Estimates for ideal, clean interfaces

* C40 NbGe2(10-11)/α-CdP2(100) interface: estimated r²SCAN+rVV10 (remark: this method failed a lab check: work of separation) separation work 1.31 J/m²